Machine-learning estimates, not calculations

Calculations on vacancy-assisted Sr on C sites (with V_C) with charge -2 in SiC (P63mc) (4H) with ML-HSE06 yield a kinetic barrier to long-range diffusion of 4.2 eV.
With ML-estimated HSE06, we obtain for the interstitial Mo atom with charge +3 in AlAs (F-43m) (zinc-blende) an activation energy for migration of 2 eV.
Calculations on vacancy-mediated Bi_C (V_C partner) in the -2 charge state in C (diamond-cubic) with ML-estimated HSE06 yield an activation energy for migration of 9.8 eV.
Calculations on La_int with charge +3 in SnO (P4/nmm) (tetragonal) with ML-estimated r2SCAN yield a migration barrier of 1.14 eV.
With ML-estimated r2SCAN, we obtain for mobile interstitial Br carrying total charge +1 in BN (zinc-blende) a migration enthalpy of 2.85 eV.
Calculations on interstitial S, q = -2 in GaAs (zinc-blende) with ML-r2SCAN yield a migration barrier of 1.02 eV.
With surrogate r2SCAN, we obtain for cobalt migration by the interstitial mechanism in ZnSe (F-43m) (zinc-blende, charge 0) a migration enthalpy of 0.31 eV.
Calculations on substitutional Au on the Si sublattice diffusing with a Si vacancy in C54 TiSi2 with surrogate r2SCAN yield a hopping barrier for long-range diffusion of 1.25 eV.
Calculations on Ag interstitial carrying total charge +2 in Cu2O (Pn-3m) (cuprite) with ML-estimated HSE06 yield a kinetic barrier to long-range diffusion of 0.55 eV.
With ML-predicted r2SCAN, we obtain for the Sn interstitial, q = +2 in La2O3 (hexagonal) a kinetic barrier to long-range diffusion of 1.27 eV.
Calculations on interstitial Ru atoms, q = 0 in AlN (wurtzite) with ML-predicted r2SCAN yield a migration barrier of 1.49 eV.
Calculations on migration of interstitial copper in ZrO2 (P21/c) (monoclinic, charge 0) with estimated r2SCAN yield an activation energy for migration of 1.89 eV.
Calculations on vacancy-assisted Se on O sites (with V_O) with charge +2 in α-Al2O3 with surrogate r2SCAN yield a rate-limiting migration barrier of 2.67 eV.
With ML-HSE06, we obtain for the +1 state of Re atom at an interstitial site in rutile TiO2 a migration energy of 2.27 eV.
Calculations on the B_Ru–V_Ru complex in hcp Ru with ML-estimated r2SCAN yield a migration barrier of 1.69 eV.
Calculations on migration of interstitial As in WSe2 (P63/mmc) (bulk 2H, charge +3) with ML-estimated HSE06 yield a kinetic barrier to long-range diffusion of 1.46 eV.
Calculations on interstitial fluorine diffusion in SiO2 (P3221) (α-quartz, charge +1) with ML-estimated r2SCAN yield a migration barrier of 1.08 eV.
Calculations on N substituting F and migrating via a F vacancy in the -1 charge state in CaF2 (fluorite-type) with ML-HSE06 yield a long-range migration barrier of 1.45 eV.
With ML-estimated r2SCAN meta-GGA, we obtain for interstitial vanadium diffusion in zinc-blende boron arsenide (F-43m) (q=-1) a migration barrier of 2.31 eV.
Calculations on Lu on interstitial sites in charge state +3 in SrTiO3 (tetragonal) with ML-predicted HSE06 yield a diffusion barrier of 1.98 eV.
Calculations on the +2 state of Si substituting Ga and migrating via a Ga vacancy in GaSb (F-43m) (zinc-blende) with ML-predicted r2SCAN yield a rate-limiting migration barrier of 1.89 eV.
Calculations on vacancy-assisted Zr on Pt sites (with V_Pt) in Pt (fcc) with ML-r2SCAN yield a diffusion barrier of 1.55 eV.
With surrogate DFT-r2SCAN, we obtain for interstitial vanadium diffusion in InP (q=0) a migration barrier of 1.04 eV.
With ML-r2SCAN, we obtain for N-site Zn with an adjacent N vacancy in TaN (P-6m2) (WC-type) a migration barrier of 4.66 eV.
With ML-r2SCAN, we obtain for interstitially diffusing Sb, q = +3 in Si (Fd-3m) (diamond-cubic) a rate-limiting migration barrier of 1.53 eV.
Calculations on mobile interstitial Ca in charge state +2 in CdTe (zinc-blende) with estimated r2SCAN yield an activation energy for migration of 1.01 eV.
With estimated r2SCAN, we obtain for interstitially diffusing W in the +1 charge state in rutile SnO2 a migration enthalpy of 1.11 eV.
Calculations on the +2 state of mobile interstitial Sr in wurtzite ZnO with surrogate r2SCAN yield a rate-limiting migration barrier of 0.64 eV.
With surrogate HSE06, we obtain for the -1 state of N on the F site paired with a F vacancy in orthorhombic YF3 a migration barrier of 1.38 eV.
With ML-r2SCAN, we obtain for fluorine migration by the interstitial mechanism in GaP (F-43m) (zinc-blende, charge +1) a migration barrier of 1.53 eV.
Calculations on H interstitial in the +1 charge state in In2O3 (Ia-3) (bixbyite) with ML-predicted r2SCAN yield a migration energy of 0.97 eV.
With surrogate r2SCAN, we obtain for the interstitial Co atom carrying total charge +1 in quartz-type GeO2 an activation energy for migration of 0.38 eV.